Learned estimates of DFT results for possibly hypothetical materials (not first-principles results)

According to ML-r²SCAN+rVV10, Y(0001)/Hf-terminated orthorhombic perovskite-structured SrHfO₃(010) (remark: this method failed a lab check) has a work of separation of 1.98 J/m2.
According to ML-DFT (r2SCAN), Cs3Mg4FeH13 (I41/a) has an ε(0) of 10.2.
At the ML-r²SCAN+rVV10 with HSE06 band edges level, a Te vacancy defect in Y₃GaTe₆ (Cmc2₁) (remark: further charges may be stable) shows a (+/0) donor level above the valence band of 1.25 eV.
According to ML-r²SCAN+rVV10, I4/mcm Co2B(101) on Fm-3m LuS(100) (remark: this method failed a lab check) has a work of separation of 2.62 J/m2.
At the ML-r²SCAN+rVV10 level, amorphous Ga53B24Al14H9 at 2.664 g/cm³ (remark: a learned potential made the glass) shows a Young's modulus of 151 GPa.
At the ML-r²SCAN+rVV10 level, a film of hexagonal MgTe(112̄0) on orthorhombic InS(010), lattice match 2 (remark: this method failed a lab check) shows a work of separation of 0.67 J/m2.
At the ML-r²SCAN+rVV10 level, Na₂SnGeI₃F₃ (Cccm) shows an ε(0) of 22.8.
At the ML-DFT (r2SCAN) level, Bi₂TiMgO₆ (P3̄1c) shows an ε(0) of 53.3.
At the ML-r²SCAN+rVV10 level, Pnma PtGe(011) on Pm-3m HoTl(110), fit 3 (remark: this method failed a lab check) shows a work of separation of 2.37 J/m2.
According to ML-r²SCAN+rVV10, InHf₂Se₃ (Immm) has a modulus of rigidity (G) of 32.8 GPa.
According to ML-DFT (r2SCAN), Sr₂La₄Mg₂RuSe₁₂ (P4/nmm) has a formation energy per atom of -1.84 eV/atom.
According to ML-DFT (r2SCAN), Ni5ZnN2 (P-3m1) has a modulus of rigidity (G) of 68 GPa.
At the ML-r²SCAN+rVV10 with HSE06 band edges level, δ-ZnCl₂(100)/cubic GaN(110) shows a VBM of ZnCl₂ relative to GaN of -1.57 eV.
At the ML-r²SCAN with HSE06 band edges level, substitutional Sn on the In site in Mg₂InSbN₄ (Pmn2₁) (remark: further charges may be stable) shows a (+/0) donor level above the valence band of 2.22 eV.
According to ML-DFT (PBEsol), the Ag₃Cd (0 0 1) surface (P4/mmm) has a surface energy σ of 1.01 J/m2.
According to ML-DFT (r2SCAN), an amorphous SiO₂/HfO₂ gate stack with 75% Li–25% La oxide dipole layer (remark: a learned potential made the glass; this method failed a lab check; the HfO2 is largely crystalline) has a change in threshold voltage of -0.836 V.
At the ML-r²SCAN+rVV10 with HSE06 band edges level, Ir(111)/SnO2-terminated cubic perovskite-structured BaSnO₃(001) shows an Ec − EF at the interface of 0.39 eV.
According to ML-DFT (r2SCAN), the Sc₃Ta₃N₅ (0 1 0) surface (P1) has a surface energy σ of 1.93 J/m2.
According to ML-DFT (r2SCAN), Co and Cu on each other's sites in Zn4Co6Cu5Rh2 (C2) (charge: 0) has a ΔE for site exchange of a nearby atom pair of -0.14 eV.
According to ML-r²SCAN+rVV10, amorphous ZnSiTe (atomic ratio Zn:Si:Te = 18:17:65) (remark: a learned potential made the glass) has a Young's modulus of 21.8 GPa.
At the ML-DFT (PBEsol) level, the NbNiSb (2 0 1) surface (Pnma) shows an E_vac − EF of 4.36 eV.
At the ML-r²SCAN+rVV10 level, Cs₂NiAs₂ (Cmcm) (temperature: 300) shows a κL (avg., isotopically pure, 300 K, r2SCAN-BTE) of 0.76 W/mK.
At the ML model of the study of adsorption in HSE06+D4 (starting from r²SCAN+rVV10's structures) level, the (10-11) surface of GdSiNi6BRh3 (P6/mmm) shows an energy of adsorption of CO from the D4-corrected HSE06 hybrid functional of -2.52 eV.
According to an ML model of a dielectric-dependent hybrid + SOC, a β-AlGaO₃/β-In₀.₂₅Ga₁.₇₅O₃ heterostructure on a (001) β-Al₁.₂₅In₀.₅Ga₀.₂₅O₃ substrate (remark: this method failed a lab check) has a VBM of β-AlGaO₃ relative to β-In₀.₂₅Ga₁.₇₅O₃ of -0.08 eV.
According to ML-DFT (r2SCAN), amorphous Si55Y45 oxide (remark: a learned potential made the glass) has a formation energy of -3.33 eV/atom.
According to ML-hybrid DFT (HSE06), BaCe2Si2O8 (Cc) has an estimated band gap Eg of 4.05 eV.
At the ML-r²SCAN and r²SCAN+rVV10 level, LaHoCd₆P₂Se₆ (R3m) shows a high-frequency dielectric constant ε∞ of 7.17.
At the ML-DFT (r2SCAN) level, amorphous Ta–Mg–Ti–O (25.9 at.% Ta, 2.4 at.% Mg, 1.5 at.% Ti and 70.2 at.% O) (remark: a learned potential made the glass) shows an εs of 18.9.
According to ML-DFT (r2SCAN), BaMg2(BO3)2 (P-1) has a bulk modulus B of 66 GPa.
According to ML-r²SCAN+rVV10, MoSi₂N₄ monolayer supported on RuO₂(110) has a rigid work of separation of 0.39 J/m2.
According to ML-DFT (r2SCAN), TiAl3 on Cd2SeTe(001) has a γ_int of 0.80 J/m2.
At the ML-DFT (r2SCAN) level, Gd4Co2O9 (I4mm) shows an estimated band gap Eg of 0.43 eV.